A fitted model's guesses for materials that may not exist:

Formula  Symmetry  Theory  Remark  Predicted band gap [eV]
Ti₈C₃ON₄  P-4m2  ML-r²SCAN  -  0.00
SnIn₂Sr₃  Cmmm  ML-r²SCAN  -  0.00
Sc₄Te₅  C2/m  ML-r²SCAN  -  0.00
MgGa2C2  P21/m  ML-r²SCAN  -  0.98
TiGe5Si2  P-4m2  ML-r²SCAN  -  0.03
ScPt₂Mg₆  C2/m  ML-r²SCAN  -  0.00
Sn₂Ti₂₁Ge₃C₂  Amm2  ML-r²SCAN  -  0.00
SnIn₅Y  Cmcm  ML-r²SCAN  -  0.00
Sc₅Si₂Bi₂  Cmce  ML-r²SCAN  -  0.00
Sc₈Sb₃PTe₄  R-3m  ML-r²SCAN  -  0.00
LiWTe2  I-42d  ML-SCAN  -  0.00
Mn₈TiZr₃  R3m  ML-r²SCAN  -  0.00
Fe₅In₁₀Al₂₁Dy₃  Imm2  ML-r²SCAN  4f levels left out  0.00
Cu₂LiGe  P6₃/mmc  ML-GGA-PBEsol  -  0.00
Pd₃Cu₄Sr₂Ba₅K₁₂  Cmcm  ML-r2SCAN+rVV10  -  0.00
InMgAgS₃  I-42d  ML-r²SCAN  -  1.59
BeCo₆Ta  Fm-3m  ML-r²SCAN  -  0.00
Sn₄CdTe₅  Immm  ML-r2SCAN+rVV10  -  0.00
Ca₁₀Cr₄O₂₅P₂  P1  ML-r2SCAN+U+rVV10  -  0.71
Zn₃Li₃Sb₃P  F-43m  ML-r2SCAN+rVV10  -  0.00
CdICl  P3m1  ML-r2SCAN+rVV10  -  2.82
Al₄CuNa₂Si₂  I4/mmm  ML-r²SCAN  -  0.00
Sc5TiN6  C2/m  ML-rev-vdW-DF2  -  0.00
MnSb (manganese antimonide)  P4/mmm  ML-r²SCAN  -  0.00